# Values estimated by a neural network for possibly hypothetical materials

Calculations on GdPt₂O₄ [I4₁/a, tetragonal] with ML-DFT (r2SCAN) yield a bulk modulus B of 177 GPa.
With ML-DFT (r2SCAN), we obtain for HfZrMoFe [P4/mmm, tetragonal] a reflectance dip wavelength of 478 nm.
With ML-DFT (r2SCAN), we obtain for In2MnN2 [I4/mmm] a shear-wave speed c_s of 2.84 km s⁻¹.
With ML-r2SCAN+rVV10, we obtain for SrPS₄ [P-1, triclinic] a ∂E_g/∂p of -74 meV/GPa.